# Properties predicted by machine learning for known or invented materials (not first-principles results)

crystal  space group  case  theory  remark  result
monoclinic Na2In2TeS6  C2/m  missing Te atom, growth conditions most conducive to defect formation  ML-r²SCAN+rVV10 with HSE06 band edges  further charges may be stable  formation energy with the Fermi level at midgap 1.42 eV
monoclinic Mo2Co13  C2/m  (100) slab  ML-DFT (r2SCAN)  -  work function 4.52 eV
monoclinic Al(NH3)(NH2)F2  P21/c  -  ML-r²SCAN+rVV10  -  B0 46.5 GPa
rhombohedral Al4C3  R-3m  missing C atom  ML-hybrid DFT (HSE06)  further charges may be stable  (+/0) donor level above the valence band 1.84 eV
hexagonal GaCuPd6  P63/mmc  (10-11) slab  ML-DFT (r2SCAN)  -  surface energy per unit area 1.56 J m-2
junction between β-Al0.5In0.25Ga1.25O3 and β-(AlxGa1−x)2O3 (x = 0.625), strained to β-Al0.5In0.25Ga1.25O3 (010)  -  -  an ML model of a dielectric-dependent hybrid+SOC  this method failed a lab check  conduction band step from β-Al0.5In0.25Ga1.25O3 to β-Al1.25Ga0.75O3 1.03 eV
Immm Li2PdO2(001) on Fm-3m LiI(100), fit 2  -  -  ML-r²SCAN+rVV10 with HSE06 band edges  -  valence band step from LiI to Li2PdO2 0.15 eV
orthorhombic SrSbTe3  P212121  neutral missing Te atom, under tellurium-rich conditions  ML-r²SCAN+rVV10  -  ΔEf 0.82 eV